ML-r²SCAN+rVV10 gives the (11-1) surface of K2SnOCl5 [P1] (from the bulk band edges) an ionization potential (IP) of 7.05 eV. ML-r²SCAN predicts that AcO8Pa2Sm [No. 188] has a shear modulus G of 77 GPa.